1. LaVO4 in P21/c, interstitial H: ML-hybrid DFT (HSE06) (remark: further charges may be stable) charge-state transition level (+1/0) referenced to the VBM 3.42 eV
2. sulvanite-type copper vanadium selenide, magnesium substitutional on copper: ML-r2SCAN with HSE06 band edges (remark: further charges may be stable) charge-state transition level (+1/0) referenced to the VBM 0.70 eV
3. Ba₄Sb₆O₁₉ in I23, No. 197, lanthanum substitutional on barium: ML-hybrid DFT (HSE06) (remark: further charges may be stable) charge-state transition level (+1/0) referenced to the VBM 2.73 eV
4. LiLaS₂ (lithium lanthanum sulfide) in I4̄2d, No. 122, lithium self-interstitial: ML-r2SCAN with HSE06 band edges (remark: further charges may be stable) charge-state transition level (+1/0) referenced to the VBM 2.79 eV
5. InGa₂N₃ (indium gallium nitride) in Cmc2₁, No. 36, sulfur substitutional on nitrogen: ML-r2SCAN with HSE06 band edges (remark: further charges may be stable) charge-state transition level (+1/0) referenced to the VBM 2.16 eV
6. CaTiO3 in P2/m, interstitial Ti: ML-hybrid DFT (HSE06) (remark: further charges may be stable) charge-state transition level (+1/0) referenced to the VBM 4.22 eV
7. Pr₂Si₂O₇ (praseodymium disilicate) in C2/m, No. 12, zirconium substitutional on praseodymium: ML-hybrid DFT (HSE06) (remark: further charges may be stable; 4f levels left out) charge-state transition level (+1/0) referenced to the VBM 5.29 eV
8. Ca₂SrO₂I₂ in P2₁/c, No. 14, calcium on the strontium site: ML-hybrid DFT (HSE06) (remark: further charges may be stable) charge-state transition level (+1/0) referenced to the VBM 0.48 eV
9. MoTe₂ (molybdenum ditelluride) in P6₃/mmc, No. 194, iodine substitutional on tellurium: ML-r2SCAN+rVV10 with HSE06 band edges (remark: further charges may be stable) charge-state transition level (+1/0) referenced to the VBM 0.98 eV
10. ordered MgSe₀.₅S₀.₅ in P4̄m2, No. 115, selenium self-interstitial: ML-hybrid DFT (HSE06) (remark: further charges may be stable) charge-state transition level (+1/0) referenced to the VBM 0.68 eV
11. Mg₂TaN₃ (magnesium tantalum nitride) in C2/m, No. 12, aluminum substitutional on magnesium: ML-r2SCAN with HSE06 band edges (remark: further charges may be stable) charge-state transition level (+1/0) referenced to the VBM 2.12 eV
12. NbS₃ (niobium trisulfide) in P1̄, No. 2, bromine substitutional on sulfur: ML-hybrid DFT (HSE06) (remark: further charges may be stable) charge-state transition level (+1/0) referenced to the VBM 0.38 eV
13. ZrO₂ (zirconia) in P2₁/c, No. 14, iodine substitutional on oxygen: ML-DFT (r2SCAN) (remark: further charges may be stable) charge-state transition level (+1/0) referenced to the VBM 4.53 eV
14. Sc₂Se₃ (scandium(III) selenide) in Fddd, No. 70, hafnium substitutional on scandium: ML-r2SCAN with HSE06 band edges (remark: further charges may be stable) charge-state transition level (+1/0) referenced to the VBM 1.44 eV
15. As₂O₅ (arsenic pentoxide) in P4₁2₁2, No. 92, sulfur substitutional on oxygen: ML-r2SCAN with HSE06 band edges (remark: further charges may be stable) charge-state transition level (+1/0) referenced to the VBM 1.22 eV
16. Sr2SbMn3O11 in P1, La on Sr's site: ML-hybrid DFT (HSE06) (remark: further charges may be stable) charge-state transition level (+1/0) referenced to the VBM 2.32 eV
17. orthorhombic perovskite lead zirconate in Pbam, No. 55, hafnium substitutional on zirconium: ML-r2SCAN with HSE06 band edges (remark: further charges may be stable) charge-state transition level (+1/0) referenced to the VBM 0.27 eV
18. RbNaHo₂O₄ (rubidium sodium holmium oxide) in P6̄m2, No. 187, vacant oxygen site: ML-r2SCAN with HSE06 band edges (remark: further charges may be stable; 4f levels left out) charge-state transition level (+1/0) referenced to the VBM 4.19 eV
19. Ca3ZrSi2O9 in P21/c, Cl on O's site: ML-r2SCAN with HSE06 band edges (remark: further charges may be stable) charge-state transition level (+1/0) referenced to the VBM 5.19 eV
20. Ga₂Cu₂SeS₃ in C2, No. 5, silver substitutional on gallium: ML-hybrid DFT (HSE06) (remark: further charges may be stable) charge-state transition level (+1/0) referenced to the VBM 0.01 eV
21. CuGaOS in Cc, Cr on Cu's site: ML-hybrid DFT (HSE06) (remark: further charges may be stable) charge-state transition level (+1/0) referenced to the VBM 1.03 eV
22. CuGaO2 in R-3m, Mg on Cu's site: ML-r2SCAN with HSE06 band edges (remark: further charges may be stable) charge-state transition level (+1/0) referenced to the VBM 2.28 eV
23. CaYCuTeSe2 in Cmcm, Li on Ca's site: ML-hybrid DFT (HSE06) (remark: further charges may be stable) charge-state transition level (+1/0) referenced to the VBM 0.01 eV
24. YIG (YIG), iron self-interstitial: ML-hybrid DFT (HSE06) (remark: further charges may be stable) charge-state transition level (+1/0) referenced to the VBM 3.33 eV